Properties predicted by machine learning

ML-r2SCAN+rVV10 run on Sr0.36Ti0.34Lu0.3O1.49 glass (remark: a learned potential made the glass) finished: density = 5.6 g/cc
ML-r2SCAN+rVV10 run on In0.58Si0.22Hf0.2O1.71 glass (remark: a learned potential made the glass) finished: density = 6.4 g/cc
ML-r²SCAN run on amorphous Zr77Ni23 (remark: a learned potential made the glass) finished: density = 6.9 g/cc
ML-r2SCAN+rVV10 run on zirconium hafnium oxynitride glass (Hf/(Zr+Hf) = 0.39, N/(N+O) = 0.22) (remark: a learned potential made the glass) finished: density = 7.2 g/cc
ML-r2SCAN+rVV10 run on Si0.56Ta0.27Al0.17O2.05 glass (remark: a learned potential made the glass) finished: density = 3.8 g/cc
ML-r2SCAN+rVV10 run on amorphous Te53Ta47 oxide (remark: a learned potential made the glass) finished: density = 6.4 g/cc
ML-r²SCAN run on glassy Zr0.7Al0.19Mo0.11 (remark: a learned potential made the glass) finished: density = 6.3 g/cc
ML-r2SCAN+rVV10 run on amorphous Sb51As16Se33 (remark: a learned potential made the glass) finished: density = 5.6 g/cc
ML-r²SCAN run on glassy W0.55Ta0.45 (remark: a learned potential made the glass) finished: density = 16.6 g/cc
ML-r2SCAN+rVV10 run on amorphous Hf51Zr27Ni22 oxide (remark: a learned potential made the glass) finished: density = 7.9 g/cc
ML-r2SCAN+rVV10 run on Ge0.44Se0.41S0.15 glass (remark: a learned potential made the glass) finished: density = 4.3 g/cc
ML-r2SCAN+rVV10 run on Zr0.66Te0.23Ga0.11O1.94 glass (remark: a learned potential made the glass) finished: density = 5.4 g/cc
ML-r²SCAN run on glassy Fe0.84Cu0.09B0.07 (remark: a learned potential made the glass) finished: density = 7.6 g/cc
ML-r2SCAN+rVV10 run on Te0.38Si0.31Hf0.22Al0.09O1.96 glass (remark: a learned potential made the glass) finished: density = 5.0 g/cc
ML-r²SCAN run on amorphous Zr90Si10 (remark: a learned potential made the glass) finished: density = 6.4 g/cc
ML-r2SCAN+rVV10 run on Se0.37As0.36La0.27 glass (remark: a learned potential made the glass) finished: density = 5.5 g/cc
ML-r²SCAN run on glassy Mg0.47W0.41Si0.12 (remark: a learned potential made the glass) finished: density = 7.9 g/cc
ML-r²SCAN run on glassy Co0.49Zr0.37B0.14 (remark: a learned potential made the glass) finished: density = 7.5 g/cc
ML-r²SCAN run on glassy Fe0.61Nb0.19Ta0.13Si0.07 (remark: a learned potential made the glass) finished: density = 9.3 g/cc
ML-r2SCAN+rVV10 run on Sn0.63P0.24Ga0.1Zn0.03O2.04 glass (remark: a learned potential made the glass) finished: density = 5.3 g/cc
ML-r²SCAN run on glassy Al0.74P0.26 (remark: a learned potential made the glass) finished: density = 3.1 g/cc
ML-r2SCAN+rVV10 run on amorphous Ge22Se44S18Te16 (remark: a learned potential made the glass) finished: density = 4.1 g/cc
ML-r2SCAN+rVV10 run on Sr0.63Ga0.25Sn0.12O1.25 glass (remark: a learned potential made the glass) finished: density = 4.9 g/cc
ML-r2SCAN+rVV10 run on zirconium silicon oxynitride glass (Si/(Zr+Si) = 0.41, N/(N+O) = 0.35) (remark: a learned potential made the glass) finished: density = 4.5 g/cc
ML-r2SCAN+rVV10 run on Si0.81In0.19O1.91 glass (remark: a learned potential made the glass) finished: density = 3.0 g/cc
ML-r²SCAN run on glassy Co0.68Ti0.18B0.14 (remark: a learned potential made the glass) finished: density = 7.6 g/cc
ML-r²SCAN run on glassy Fe0.72P0.15W0.13 (remark: a learned potential made the glass) finished: density = 9.3 g/cc
ML-r²SCAN run on amorphous Ta49W29B22 (remark: a learned potential made the glass) finished: density = 15.8 g/cc
ML-r²SCAN run on glassy Y0.81B0.13Hf0.06 (remark: a learned potential made the glass) finished: density = 4.8 g/cc
ML-r2SCAN+rVV10 run on amorphous Ta74Zr21Nb5 oxide (remark: a learned potential made the glass) finished: density = 7.0 g/cc
ML-r²SCAN run on glassy Cu0.74Ta0.19Y0.07 (remark: a learned potential made the glass) finished: density = 10.2 g/cc
ML-r2SCAN+rVV10 run on silicon barium oxynitride glass (Ba/(Si+Ba) = 0.2, N/(N+O) = 0.47) (remark: a learned potential made the glass) finished: density = 3.4 g/cc